GaPd7Sn2 in Cm by ML-r2SCAN => interband ε2 (1.25 eV) 21.4
GaIn4La15 in Fd-3m by ML-r2SCAN => interband ε2 (1.25 eV) 43.9
Ag9SmSnY3Zn in P63/mmc by ML-r2SCAN => interband ε2 (1.25 eV) 29.5
VNi4Pt3 in I4/mmm by ML-r2SCAN => interband ε2 (1.25 eV) 65
AuGa3Hf2 in Cm by ML-r2SCAN => interband ε2 (1.25 eV) 27.4
Ba4GaSnAu2 in P-3 by ML-r2SCAN => interband ε2 (1.25 eV) 20.5
AgFeMg in P-62m by ML-r2SCAN => interband ε2 (1.25 eV) 31.2
PSnZr4 in P4/mcc by ML-r2SCAN => interband ε2 (1.25 eV) 28.8